Approximate values from a learned model for possibly hypothetical materials (not calculations):

1L phosphorene/Ru (10-10) by ML-r2SCAN+rVV10 with HSE06 band edges (remark: this method failed a lab check) -> electron barrier 0.58 eV
1L arsenene/Cr (110) by ML-r2SCAN+rVV10 with HSE06 band edges (remark: this method failed a lab check) -> electron barrier 0.84 eV
1L GeSe/Bi (01-12) by ML-r2SCAN+rVV10 with HSE06 band edges (remark: this method failed a lab check) -> electron barrier 1.00 eV
1L HfS2/Ni (100) by ML-r2SCAN+rVV10 with HSE06 band edges (remark: this method failed a lab check) -> electron barrier 0.43 eV
1L PdSe2/Sn (101) by ML-r2SCAN+rVV10 with HSE06 band edges (remark: this method failed a lab check) -> electron barrier 0.69 eV
monolayer BiOI on PtTe by ML-r2SCAN+rVV10 with HSE06 band edges (remark: this method failed a lab check) -> electron barrier -0.03 eV
1L MoTe2/Ag (111) by ML-r2SCAN+rVV10 with HSE06 band edges (remark: this method failed a lab check) -> electron barrier 0.42 eV
1L SnSe2/Os (10-10) by ML-r2SCAN+rVV10 with HSE06 band edges (remark: this method failed a lab check) -> electron barrier 0.39 eV
1L PtS2/Nb (100) by ML-r2SCAN+rVV10 with HSE06 band edges (remark: this method failed a lab check) -> electron barrier 2.01 eV
1L MoTe2/Ta2Se by ML-r2SCAN+rVV10 with HSE06 band edges (remark: this method failed a lab check) -> electron barrier 0.30 eV
1L BiOI/Td-WTe2 by ML-r2SCAN+rVV10 with HSE06 band edges (remark: this method failed a lab check) -> electron barrier -0.10 eV
monolayer MoTe2 on AuAl2(111) by ML-r2SCAN+rVV10 with HSE06 band edges (remark: this method failed a lab check) -> electron barrier 0.54 eV
1L SnS2/TiN (110) by ML-r2SCAN+rVV10 with HSE06 band edges (remark: this method failed a lab check) -> electron barrier 0.42 eV
1L HfSe2/Co (10-10) by ML-r2SCAN+rVV10 with HSE06 band edges (remark: this method failed a lab check) -> electron barrier 0.21 eV
1L α-In2Se3 (octahedral In down)/Pb (111) by ML-r2SCAN+rVV10 with HSE06 band edges (remark: this method failed a lab check) -> electron barrier -0.53 eV
1L GaSe/NiAl (110) by ML-r2SCAN+rVV10 with HSE06 band edges (remark: this method failed a lab check) -> electron barrier 1.03 eV
1L GaTe/Cu3Au (111) by ML-r2SCAN+rVV10 with HSE06 band edges (remark: this method failed a lab check) -> electron barrier 0.55 eV
1L MoTe2/Sb (01-12) by ML-r2SCAN+rVV10 with HSE06 band edges (remark: this method failed a lab check) -> electron barrier 0.53 eV
1L SnS2/ZrN (100) by ML-r2SCAN+rVV10 with HSE06 band edges (remark: this method failed a lab check) -> electron barrier 0.18 eV
1L WS2/Y (0001) by ML-r2SCAN+rVV10 with HSE06 band edges (remark: this method failed a lab check) -> electron barrier 0.57 eV
monolayer SnS2 on TaC(100) by ML-r2SCAN+rVV10 with HSE06 band edges (remark: this method failed a lab check) -> electron barrier 0.14 eV
1L InSe/Ni (100) by ML-r2SCAN+rVV10 with HSE06 band edges (remark: this method failed a lab check) -> electron barrier 0.58 eV
1L α-In2Se3 (tetrahedral In down)/Ag (111) by ML-r2SCAN+rVV10 with HSE06 band edges (remark: this method failed a lab check) -> electron barrier 0.17 eV
1L Sb2Te3/RuAl (110) by ML-r2SCAN+rVV10 with HSE06 band edges (remark: this method failed a lab check) -> electron barrier -0.14 eV